compound  symmetry  case  method  remark  result
Ba3CoRh2Te9  P63/mmc  (10-11) surface  ML-DFT-r2SCAN  -  meta-GGA (r2SCAN) adsorption energy for *O 0.8 eV
titanium monoboride (101)/gallium phosphide (110)  -  -  ML-r²SCAN+rVV10 with HSE06 band edges  this method failed a lab check  electron barrier height 1.2 eV